Estimated by a model fitted to DFT

| formula | system | functional | remark | energy of the 0/-2 transition above the valence band top [eV] |
|---|---|---|---|---|
| wurtzite BeO | substitutional Ag on the Be site with the Ga_Be substitutional defect as its nearest neighbour | ML-estimated HSE06 | shallow levels aren't counted | 7.63 |